| Formula | Symmetry | System | Functional | Result |
|---|---|---|---|---|
| PdSc<sub>6</sub>Sn<sub>4</sub> | C222<sub>1</sub> | (010) surface | ML-r2SCAN | adsorption energy of H by r2SCAN -0.81 eV |
| MgZr<sub>3</sub>Zn<sub>2</sub>Ag<sub>16</sub>Hg<sub>2</sub> | C2/m | (11-2) surface | ML-RPBE | adsorption energy of O by RPBE -1.20 eV |
| Y<sub>3</sub>Cu<sub>4</sub>Si<sub>2</sub> | C2/m | (111) surface | ML-RPBE | adsorption energy of H by RPBE -0.68 eV |
| Cd<sub>2</sub>Ir<sub>3</sub>O<sub>8</sub> | C2/m | (100) surface | an ML model of the study of adsorption in HSE06 (starting from r²SCAN's structures) | adsorption energy of F by HSE06 0.87 eV |